Properties predicted by machine learning:

Calculations on orthorhombic ScHfW3C5 in Pmma, no. 51 with ML-DFT-r2SCAN yield a cohesive energy of the solid of 7.7 eV atom⁻¹. With ML-DFT-r2SCAN, we obtain for Ca3La4O9 in C2/c a cohesive energy of the solid of 6.4 eV atom⁻¹. Calculations on monoclinic Ba3Ca5Cu6Co2O24 in Cm, no. 8 with ML-DFT-r2SCAN yield a cohesive energy of the solid of 4.6 eV atom⁻¹. Calculations on tetragonal Am2Ti2O5S2 in I4/mmm, no. 139 with ML-DFT-r2SCAN yield a cohesive energy of the solid of 6.2 eV atom⁻¹. With ML-DFT-r2SCAN, we obtain for rhombohedral La2Ag6Cu in R-3m, no. 166 a cohesive energy of the solid of 3.4 eV atom⁻¹. Calculations on orthorhombic MnSnGe2 in Pbam, no. 55 with ML-DFT-r2SCAN yield a cohesive energy of the solid of 3.5 eV atom⁻¹. Calculations on Al2YTe2O8 in P-3c1 with ML-DFT-r2SCAN yield a cohesive energy of the solid of 5.4 eV atom⁻¹. With ML-DFT-r2SCAN, we obtain for orthorhombic Na2PdAs2S5 in Cmcm, no. 63 a cohesive energy of the solid of 3.3 eV atom⁻¹. Calculations on La3AlAu in Cmcm with ML-DFT-r2SCAN yield a cohesive energy of the solid of 4.3 eV atom⁻¹. With ML-DFT-r2SCAN, we obtain for monoclinic Ca3MnCr2S6 in C2/m, no. 12 a cohesive energy of the solid of 4.5 eV atom⁻¹. With ML-DFT-r2SCAN, we obtain for hexagonal Sr8Ga12CoAu3 in P63/mmc, no. 194 a cohesive energy of the solid of 3.1 eV atom⁻¹. Calculations on rhombohedral La2NiSiO6 in R-3, no. 148 with ML-DFT-r2SCAN yield a cohesive energy of the solid of 6.5 eV atom⁻¹. With ML-DFT-r2SCAN, we obtain for rhombohedral Nb6Cu7 in R-3m, no. 166 a cohesive energy of the solid of 5.0 eV atom⁻¹. Calculations on triclinic Si12H38B4N2O6 in P-1, no. 2 with ML-r2SCAN+rVV10 yield a cohesive energy of the solid of 3.8 eV atom⁻¹. With ML-r2SCAN+rVV10, we obtain for As2Se5 in Fdd2 a cohesive energy of the solid of 2.8 eV atom⁻¹. With ML-DFT-r2SCAN, we obtain for tetragonal Pd5Bi2Al in I4/mmm, no. 139 a cohesive energy of the solid of 4.0 eV atom⁻¹. Calculations on Tl24Cd8I21Br12Cl7 in P21 with ML-r2SCAN+rVV10 yield a cohesive energy of the solid of 2.6 eV atom⁻¹. With ML-DFT-r2SCAN, we obtain for tetragonal Na2O2 in I41/acd, no. 142 a cohesive energy of the solid of 3.1 eV atom⁻¹. With ML-DFT-r2SCAN, we obtain for triclinic TaNbFe3O8 in P1, no. 1 a cohesive energy of the solid of 6.1 eV atom⁻¹. Calculations on monoclinic Tl2MnCr2Se6 in C2/m, no. 12 with ML-r2SCAN+rVV10 yield a cohesive energy of the solid of 3.6 eV atom⁻¹. With ML-r2SCAN+rVV10, we obtain for monoclinic Ag3BiCl6 in P21/c, no. 14 a cohesive energy of the solid of 2.9 eV atom⁻¹. Calculations on Y4OsTe in Pnma with ML-r2SCAN+rVV10 yield a cohesive energy of the solid of 5.4 eV atom⁻¹. Calculations on tetragonal RuAsO4 in P-421m, no. 113 with ML-DFT-r2SCAN yield a cohesive energy of the solid of 4.6 eV atom⁻¹. With ML-r2SCAN+rVV10, we obtain for monoclinic P14H18Cl2N2 in C2, no. 5 a cohesive energy of the solid of 3.1 eV atom⁻¹. With ML-r2SCAN+rVV10, we obtain for NaSb4F13 in I4/m a cohesive energy of the solid of 3.9 eV atom⁻¹. With ML-DFT-r2SCAN, we obtain for monoclinic Ca2Pd3Cu4Si in Cm, no. 8 a cohesive energy of the solid of 4.1 eV atom⁻¹. Calculations on monoclinic Zn3AsIBr2 in Pm, no. 6 with ML-r2SCAN+rVV10 yield a cohesive energy of the solid of 2.4 eV atom⁻¹. Calculations on rhombohedral HfZrNO in R3m, no. 160 with ML-DFT-r2SCAN yield a cohesive energy of the solid of 7.2 eV atom⁻¹. With ML-DFT-r2SCAN, we obtain for tetragonal Sc3Te2Se in I4/mmm, no. 139 a cohesive energy of the solid of 4.6 eV atom⁻¹. Calculations on rhombohedral I8SnBi4Te3 in R-3m, no. 166 with ML-r2SCAN+rVV10 yield a cohesive energy of the solid of 2.5 eV atom⁻¹. With ML-DFT-r2SCAN, we obtain for tetragonal MgMn2Pd5 in I4/mmm, no. 139 a cohesive energy of the solid of 4.1 eV atom⁻¹. Calculations on Zn4Ge5 in I4/mmm with ML-DFT-r2SCAN yield a cohesive energy of the solid of 2.6 eV atom⁻¹.